Estimates, from a fitted model

Columns: ML-estimated bandgap [electron-volts]; ML-estimated thermal conductivity [W/(m K)]; ML-estimated highest phonon frequency [cm⁻¹]
Ag₂Ge₂K₄MnS₈ 2.4 0.75 432
Ge₀.₃Sn₀.₇Se 0.9 0.88 206
Cs₂H₄HgS₂Se₂ (No. 66) 2.6 0.62 1920
Sr2CuGe2O7 3.0 3.03 886
Ca₀.₆Pd₀.₄F (No. 216) 2.6 26.1 357
Ca2PH4F13 10.7 1.25 1698
GeAg₀.₄₅Te₄Au₀.₀₅Pb₁.₇₅ 0.38 0.427 193
K4HgH6 4.0 1.66 1157
AgCuAl₀.₁₂In₁.₈₈Te₄ 1.0 1.49 243
H₆Ho₂O₇Zn 5.2 1.81 3304
HfO₃Tl₂ 2.5 1.88 593
FeGa₂.₅Al₀.₅ 0.35 4.01 366
B₂O₁₀SrTi₃ 3.3 2.34 1290
GdK₃S₈Sb₂ 2.1 0.89 402
Na3RuO4 1.1 3.56 659
Ge₂I₀.₀₂H₁.₉₈O₃ 4.7 1.95 2183
BiFe₀.₉₇Ni₀.₀₃O₃ 2.3 3.31 649
La₀.₉Ce₀.₁P₃O₉ 7.7 3.16 1273
BaHgS₄Si 3.4 0.68 559
O₈P₂Pd₃ 2.4 6.8 1118
Fe(NOS)2 2.4 3.45 1489
Cs₂S₀.₀₅Se₀.₉₅ 3.1 0.64 121
RbBiS0.6Se1.4 1.0 0.56 223
Ce₄Se₁₂Si₃ 2.1 0.96 422
Au₂Br₃Rb 2.9 0.322 214
H₆Pt₀.₉₂Zn₀.₀₈N₂Cl₂ (No. 128) 2.8 1.62 2681
Fe2Se3O12 2.4 4.11 971
Ge₁₀N₃₁Sr₁₁ 3.2 3.91 1135
BaCa5Se6 3.7 4.04 220
AgAsIn₂Se₂ 0.79 1.32 232
EuF₃Rb 3.0 1.95 307
In4GePS2 1.3 2.41 334